# Values estimated by a neural network for possibly hypothetical materials (not simulated directly)

With ML-r2SCAN, we obtain for Ag2Ca3Pd19Sc3Zr3 (space group No. 5) a bare conduction-electron plasma energy E_p of 2.92 eV.

Calculations on CoNb2Pt5 (space group No. 38) with ML-r2SCAN yield a bare conduction-electron plasma energy E_p of 2.46 eV.

Calculations on TaAl2 (space group Fd-3m) with ML-r2SCAN yield a bare conduction-electron plasma energy E_p of 4.50 eV.

Calculations on AuMg2Pt3Si4 (space group No. 115) with ML-r2SCAN yield a bare conduction-electron plasma energy E_p of 5.49 eV.

Calculations on Sr4LiY2CdIr8Au2 (space group Pm) with ML-r2SCAN yield a bare conduction-electron plasma energy E_p of 2.70 eV.

Calculations on Nb9Mo7 (space group Pm-3m) with ML-r2SCAN yield a bare conduction-electron plasma energy E_p of 7.71 eV.

Calculations on Sc4RhC8 (space group Pmm2) with ML-r2SCAN yield a bare conduction-electron plasma energy E_p of 2.81 eV.

With ML-r2SCAN, we obtain for CoInLa3 (space group No. 167) a bare conduction-electron plasma energy E_p of 3.33 eV.

Calculations on Al6Cu3IrSn2 (space group No. 164) with ML-r2SCAN yield a bare conduction-electron plasma energy E_p of 5.56 eV.

With ML-r2SCAN, we obtain for N7Y3Zn2 (space group No. 166) a bare conduction-electron plasma energy E_p of 2.70 eV.

With ML-r2SCAN, we obtain for TiRhZn (space group P63/mmc) a bare conduction-electron plasma energy E_p of 4.11 eV.

With ML-r2SCAN, we obtain for CrCuRh2 (space group No. 123) a bare conduction-electron plasma energy E_p of 4.98 eV.

Calculations on Ag4Bi2Hf4Sb3 (space group No. 22) with ML-r2SCAN yield a bare conduction-electron plasma energy E_p of 2.81 eV.

With ML-r2SCAN+rVV10, we obtain for Bi10Ca12InP (space group No. 71) a bare conduction-electron plasma energy E_p of 3.25 eV.

With ML-r2SCAN, we obtain for Ag4GaTi4 (space group No. 87) a bare conduction-electron plasma energy E_p of 2.77 eV.

With ML-r2SCAN, we obtain for IrSi3Sr2 (space group No. 69) a bare conduction-electron plasma energy E_p of 3.42 eV.